Surrogate-model predictions

Compound	System	Method	Result
germanium	complex of Te replacing a Ge atom and Ti in place of one Ge atom	estimated HSE06	equilibrium binding energy at mid-gap 0.27 eV
monoclinic HfO2	interstitial Mn and one Si atom in place of a host Hf atom side by side	ML-estimated HSE06	defect-pair binding energy for Si_Hf(0) + Mn_i(+3) → Si_Hf–Mn_i(+3) 1.83 eV
4H-SiC	Cd at a site normally held by C next to Be on the Si sublattice	ML-HSE06	binding energy evaluated at the conduction band's bottom -1.2 eV
C	Be substituting C and migrating via a C vacancy carrying total charge -2, diamond-cubic	ML-estimated r2SCAN	energy barrier for diffusion (excluding formation) 4.83 eV